Estimated by a model fitted to DFT

{"formula": "W(110) coating on Pt-terminated PtCoO₂(0001) (delafossite structure)", "xc": "ML-predicted r2SCAN+rVV10", "remark": "this method has passed no lab check, and failed one on pairs that react", "interface separation energy [J m-2]": 6.87}
{"formula": "P42/mnm TaO2(100) on Fm-3m KI(110)", "xc": "ML-predicted r2SCAN+rVV10", "remark": "this method failed a lab check: work of separation", "work of separation per unit area [J m-2]": 0.46}
{"formula": "P6₃/m Nb₃Se₄(101̄0)/Ama2 Sr₂SnS₄(100) interface", "xc": "ML-predicted r2SCAN+rVV10", "remark": "this method failed a lab check: work of separation", "work of separation per unit area [J m-2]": 1.28}
{"formula": "Fm3̄m Ir(100)/Pmmn Cu₃Sn(100) interface", "xc": "ML-predicted r2SCAN+rVV10", "work of separation per unit area [J m-2]": 4.18}
{"formula": "Fm3̄m Au(110)/R3̄m Ba₂PCl(0001) interface", "xc": "ML-predicted r2SCAN+rVV10", "remark": "this method failed a lab check: work of separation", "work of separation per unit area [J m-2]": 0.65}
{"formula": "Pnma LaInO₃(001)/I4̄2m Cu₂ZnSiTe₄(110) interface", "xc": "ML-predicted r2SCAN+rVV10", "work of separation per unit area [J m-2]": 0.91}
{"formula": "P6/mmm NdGa₂(0001)/C2/m Pt₃Si(111̄) interface", "xc": "ML-predicted r2SCAN+rVV10", "work of separation per unit area [J m-2]": 3.7}
{"formula": "Cmcm NaAlF4(010) on Ia-3 Dy2O3(110)", "xc": "ML-predicted r2SCAN+rVV10", "work of separation per unit area [J m-2]": 1.39}